Sc3Co2Zn9 in Immm | ML-r2SCAN meta-GGA | ρλ figure of merit along the worst transport axis: 27.9 ×10⁻¹⁶ Ω m²
AgAl$_5$Sc$_6$ in Immm | ML-r2SCAN meta-GGA | ρλ figure of merit along the worst transport axis: 25.7 ×10⁻¹⁶ Ω m²
Ag$_3$Ca$_2$Y in P4/mmm | ML-r2SCAN meta-GGA | ρλ figure of merit along the worst transport axis: 13.1 ×10⁻¹⁶ Ω m²
Ag$_2$Ca$_3$Cu in Pnma | ML-r2SCAN meta-GGA | ρλ figure of merit along the worst transport axis: 30.3 ×10⁻¹⁶ Ω m²
Ca$_3$Ni$_3$Zn in Cmcm | ML-r2SCAN meta-GGA | ρλ figure of merit along the worst transport axis: 27.7 ×10⁻¹⁶ Ω m²
Ti2Pt8Si in Immm | ML-r2SCAN meta-GGA | ρλ figure of merit along the worst transport axis: 69 ×10⁻¹⁶ Ω m²
Au$_2$Ga$_7$Mn$_2$Pd$_2$Sn$_2$ in C2/m | ML-r2SCAN meta-GGA | ρλ figure of merit along the worst transport axis: 34.3 ×10⁻¹⁶ Ω m²
La$_2$MoRu$_3$Si$_4$ in P$\bar{4}$m2 | ML-r2SCAN meta-GGA | ρλ figure of merit along the worst transport axis: 32.8 ×10⁻¹⁶ Ω m²
Eu7Ir3 in P63mc | ML-r2SCAN meta-GGA | ρλ figure of merit along the worst transport axis: 62 ×10⁻¹⁶ Ω m²
Cu6InAl6 in Immm | ML-r2SCAN meta-GGA | ρλ figure of merit along the worst transport axis: 14.8 ×10⁻¹⁶ Ω m²
NbRhNi6 in P4/mmm | ML-r2SCAN meta-GGA | ρλ figure of merit along the worst transport axis: 16.1 ×10⁻¹⁶ Ω m²
Y3Mn10Pb6Au12 in R-3m | ML-r2SCAN meta-GGA | ρλ figure of merit along the worst transport axis: 39.9 ×10⁻¹⁶ Ω m²
V12InAg8Ru10W2 in Pm | ML-r2SCAN meta-GGA | ρλ figure of merit along the worst transport axis: 59 ×10⁻¹⁶ Ω m²
Ca$_2$O$_6$TiZn in P4/mmm | ML-r2SCAN+U | ρλ figure of merit along the worst transport axis: 27.9 ×10⁻¹⁶ Ω m²
Cu$_3$HgPd$_2$Ti$_2$ in C2/c | ML-r2SCAN meta-GGA | ρλ figure of merit along the worst transport axis: 28.0 ×10⁻¹⁶ Ω m²
Ag$_8$La$_3$Sr$_3$Zn$_8$ in Immm | ML-r2SCAN meta-GGA | ρλ figure of merit along the worst transport axis: 31.1 ×10⁻¹⁶ Ω m²
La2ZnRu2 in C2/c | ML-r2SCAN meta-GGA | ρλ figure of merit along the worst transport axis: 48.2 ×10⁻¹⁶ Ω m²
CaSiZn in P6$_3$/mmc | ML-r2SCAN meta-GGA | ρλ figure of merit along the worst transport axis: 146 ×10⁻¹⁶ Ω m²
Co$_3$Cu$_3$Ti$_6$Zn$_4$ in I4/mmm | ML-r2SCAN meta-GGA | ρλ figure of merit along the worst transport axis: 62 ×10⁻¹⁶ Ω m²
Al$_2$Hf$_3$InPt$_2$Zn in Amm2 | ML-r2SCAN meta-GGA | ρλ figure of merit along the worst transport axis: 96 ×10⁻¹⁶ Ω m²
Au$_2$In$_4$IrN$_4$Pt in P4/mmm | ML-r2SCAN meta-GGA | ρλ figure of merit along the worst transport axis: 43.2 ×10⁻¹⁶ Ω m²
YNi4Ge2 in R-3m | ML-r2SCAN meta-GGA | ρλ figure of merit along the worst transport axis: 26.8 ×10⁻¹⁶ Ω m²
Al$_6$CaZr in P4/mmm | ML-r2SCAN meta-GGA | ρλ figure of merit along the worst transport axis: 19.0 ×10⁻¹⁶ Ω m²
BaPd$_3$Si$_4$SrZn$_{12}$ in R$\bar{3}$m | ML-r2SCAN meta-GGA | ρλ figure of merit along the worst transport axis: 38.5 ×10⁻¹⁶ Ω m²